Estimated by a model fitted to DFT

crystal & method & remark & result \\
\hline
cubic Ag(110) deposited on orthorhombic Sr$_2$SnS$_4$(100) & ML-estimated r²SCAN+rVV10 & this method failed a lab check: work of separation & work per unit area to separate the interface into two free surfaces 0.74 J/m^2 \\
cubic HfMo$_2$(100) deposited on cubic Nb$_3$Pt(100) & ML-estimated r²SCAN+rVV10 & - & work per unit area to separate the interface into two free surfaces 6.06 J/m^2 \\
P21/c Co2Al9(001) on Fm-3m PbS(100) & ML-estimated r²SCAN+rVV10 & this method failed a lab check: work of separation & work per unit area to separate the interface into two free surfaces 1.18 J/m^2 \\
cubic KMgH$_3$(100) deposited on cubic LiH(100) & ML-estimated r²SCAN+rVV10 & - & work per unit area to separate the interface into two free surfaces 0.24 J/m^2 \\
Al-terminated V$_2$AlC(0001) (211 MAX structure) with an Al(001) overlayer & ML-estimated r²SCAN+rVV10 & this method has passed no lab check, and failed one on pairs that react & reversible work per unit area to separate the interface into two free surfaces 2.34 J/m^2 \\
rhombohedral Ni$_3$C(11$\bar{2}$3) deposited on hexagonal Zn(0001) & ML-estimated r²SCAN+rVV10 & - & work per unit area to separate the interface into two free surfaces 2.8 J/m^2 \\
orthorhombic Hf$_3$AlN(001) deposited on rhombohedral Bi(01$\bar{1}$2) & ML-estimated r²SCAN+rVV10 & - & work per unit area to separate the interface into two free surfaces 2.12 J/m^2 \\
cubic Ti$_3$AlC(100) deposited on trigonal SrMg$_2$Sb$_2$(0001) & ML-estimated r²SCAN+rVV10 & this method failed a lab check: work of separation & work per unit area to separate the interface into two free surfaces 1.6 J/m^2 \\
cubic LiBr(100) deposited on cubic HfPdSn(100) & ML-estimated r²SCAN+rVV10 & - & work per unit area to separate the interface into two free surfaces 0.56 J/m^2 \\
PtSi(111) (MnP structure) with an Al(111) overlayer & ML-estimated r²SCAN+rVV10 & this method has passed no lab check, and failed one on pairs that react & reversible work per unit area to separate the interface into two free surfaces 2.51 J/m^2 \\
orthorhombic CrB(111) deposited on hexagonal LaZn$_5$(10$\bar{1}$0) & ML-estimated r²SCAN+rVV10 & - & work per unit area to separate the interface into two free surfaces 2.81 J/m^2 \\
orthorhombic HfSi(001) deposited on cubic Mo(110) & ML-estimated r²SCAN+rVV10 & - & work per unit area to separate the interface into two free surfaces 4 J/m^2 \\
KCl(110) (rock salt structure) with a Ni(001) overlayer & ML-estimated r²SCAN+rVV10 & this method failed a lab check: a work of adhesion's change between two substrates & reversible work per unit area to separate the interface into two free surfaces 0.62 J/m^2 \\
hexagonal LaCu$_2$(0001) deposited on hexagonal YB$_2$(10$\bar{1}$1) & ML-estimated r²SCAN+rVV10 & - & work per unit area to separate the interface into two free surfaces 2.74 J/m^2 \\
trigonal AgScSe$_2$(0001) deposited on tetragonal K$_2$MgH$_4$(001) & ML-estimated r²SCAN+rVV10 & - & work per unit area to separate the interface into two free surfaces 1.16 J/m^2 \\
Pm-3m SrMg(110) on P21/c Ca3WO6(10-1) & ML-estimated r²SCAN+rVV10 & this method failed a lab check: work of separation & work per unit area to separate the interface into two free surfaces 1.77 J/m^2 \\
cubic YNi$_2$(111) deposited on tetragonal WSi$_2$(101) & ML-estimated r²SCAN+rVV10 & - & work per unit area to separate the interface into two free surfaces 3.73 J/m^2 \\
cubic KTaO$_3$(100) deposited on orthorhombic CsO(011) & ML-estimated r²SCAN+rVV10 & - & work per unit area to separate the interface into two free surfaces 0.29 J/m^2 \\
cubic CoSi$_2$(110) deposited on rhombohedral LaAlO$_3$(10$\bar{1}$4) & ML-estimated r²SCAN+rVV10 & this method failed a lab check: work of separation & work per unit area to separate the interface into two free surfaces 1.71 J/m^2 \\
orthorhombic CrB$_4$(001) deposited on trigonal PtSe$_2$(0001) & ML-estimated r²SCAN+rVV10 & - & work per unit area to separate the interface into two free surfaces 1.17 J/m^2 \\
orthorhombic Cu$_3$Sn(001) deposited on cubic Rh(111) & ML-estimated r²SCAN+rVV10 & - & work per unit area to separate the interface into two free surfaces 3.27 J/m^2 \\
orthorhombic NiSb$_2$(101) deposited on hexagonal PtSn(10$\bar{1}$1) & ML-estimated r²SCAN+rVV10 & - & work per unit area to separate the interface into two free surfaces 1.9 J/m^2 \\
tetragonal TiSb$_2$(101) deposited on orthorhombic TaB(111) & ML-estimated r²SCAN+rVV10 & - & work per unit area to separate the interface into two free surfaces 2.87 J/m^2 \\
cubic HfRu(110) deposited on tetragonal CuInSe$_2$(110) & ML-estimated r²SCAN+rVV10 & this method failed a lab check: work of separation & work per unit area to separate the interface into two free surfaces 2.33 J/m^2 \\